Machine-learning estimates, not calculations

HfO2 (Pca21), +2 state of interstitially diffusing Ba, polar orthorhombic | ML-estimated HSE06 | migration barrier: 1.94 eV
zinc-blende ZnSe, Zn-site Zr with an adjacent Zn vacancy carrying total charge 0 | ML-r2SCAN | diffusion barrier: 1.55 eV
bixbyite Y2O3, Cl on O moving with a neighbouring V_O in the +1 charge state | ML-predicted HSE06 | migration barrier: 2.81 eV
BAs (F-43m), Mo_B with a neighbouring V_B carrying total charge +1, zinc-blende | ML-r2SCAN | hopping barrier for long-range diffusion: 3.81 eV